# Machine-learning estimates for real and hypothetical materials (not calculations)

Within ML-r²SCAN+rVV10 with HSE06 band edges, the interface between Al(001) and V₂O₅(001) is found to have an electron injection barrier of 0.34 eV.

Within ML-r²SCAN+rVV10 with HSE06 band edges, the interface between Ir(111) and YVO₄(110) is found to have an electron injection barrier of 0.72 eV.

the interface between NiAl(110) and rutile-structured TiO₂(101) was studied in ML-r²SCAN+rVV10 with HSE06 band edges, where its electron injection barrier equals 0.39 eV.

Ag(111) on Al-ended LiAlO2(101) (γ-LiAlO2 structure) was studied in ML-r²SCAN+rVV10 with HSE06 band edges, where its electron injection barrier equals 3.32 eV.